Approximate values: calculated results with some random noise added.

The GB segregation energy E_seg per defect obtained with approximate DFT (r2SCAN) for a Σ27(115) copper grain boundary with the atom at its large-volume site removed is -0.11 eV.
Entry for GaSe/MgPSe₃ bilayer (remark: this method failed a lab check: barrier for holes): approximate r2SCAN+rVV10 with HSE06 band edges Ev(MgPSe₃) - Ev(GaSe) = -0.2 eV.
The approximate hybrid DFT (HSE06) prediction for the metastable trap level Et − Ev (2-/3-) of the B_Be defect in wurtzite BeO is 8.0 eV.
Property: work of separation with slabs frozen at the interface geometry; system: a crystalline TaTiN₂ gate electrode on amorphous Al₂O₃, with 7 interfacial O atoms per nm² (remark: a learned potential made the glass); approximate DFT (r2SCAN) value: 4.10 J m-2.
According to approximate r2SCAN+rVV10 with HSE06 band edges, the Schottky barrier height for electrons for the ZrB₂(112̄0)/PdSe(110) contact (remark: this method failed a lab check: a barrier's change between two metals on one substrate) equals 0.2 eV.
In this work, the upper limit on E_mig for 3D diffusion for Pd migration by the interstitial mechanism in SiC (P63mc, 4H, charge 0) at the approximate DFT (r2SCAN) level is 1.7 eV.
The Ec(SrCl₂) - Ec(InGaSb₂) for SrCl₂(111) grown on InGaSb₂(100) [zincblende (110)], according to approximate r2SCAN+rVV10 with HSE06 band edges, is 2.61 eV.
If you need the upper limit on E_mig for 3D diffusion for interstitial La diffusion in Al₂O₃ (No. 12, θ-phase, charge state +3), approximate DFT (r2SCAN) gives about 3.67 eV.
Approximate hybrid DFT (HSE06) puts the pairing energy (> 0 is attractive) for neutral defects for the (Se_Si + V_Si) complex in Si at about 2.44 eV.
According to approximate r2SCAN (VASP, relaxed), the E_seg (bulk → site) for sulfur incorporated in place of silicon in amorphous Ti₀.₅₀(Si,Ge)0.50 contacting the Si₀.₅Ge₀.₅ substrate (site 9, adjacent to 6 Ti and 2 Ge, wide sample 4) equals -2.09 eV.
In the approximate DFT (r2SCAN) description of the (Ge_Al + Ti_Al) complex in α-Al₂O₃, the pairing energy (> 0 is attractive) for Ge_Al¹⁻ + Ti_Al⁰ ⇌ (Ge_Al-Ti_Al)¹⁻ is 0.35 eV.
For ZrNBr/HfS₃ bilayer (remark: this method failed a lab check: barrier for holes), we find the approximate r2SCAN+rVV10 with HSE06 band edges Ev(HfS₃) - Ev(ZrNBr) to be 0.4 eV.
Checked the approximate hybrid DFT (HSE06) pairing energy (> 0 is attractive) for neutral defects for B on C's site next to a vacancy of C in 4H-SiC (P63mc) and got about 2.50 eV.
Method: approximate DFT (r2SCAN); property: segregation energy from bulk Si; structure: Be replacing Ge or Si at the interface between Si₀.₇₅Ge₀.₂₅ and the Si(001) substrate (0.84×10¹⁴ atoms/cm²) (remark: the alloy is an ordered stand-in); value: -0.3 eV.
Entry for the (C_O + Ti_Hf) complex in monoclinic HfO₂ (No. 14): approximate hybrid DFT (HSE06) pairing energy (> 0 is attractive) for neutral defects = about 1.18 eV.
System: Zn on Al's site next to Zr on Al's site in α-Al2O3 (R-3c); functional: approximate hybrid DFT (HSE06); pairing energy (> 0 is attractive) for Fermi energy at mid-gap: 0.4 eV.
Turning to Ca₂SnO₄(010) grown on MgAl₂Se₄(0001), the approximate r2SCAN+rVV10 with HSE06 band edges Ev(Ca₂SnO₄) - Ev(MgAl₂Se₄) amounts to -0.84 eV.
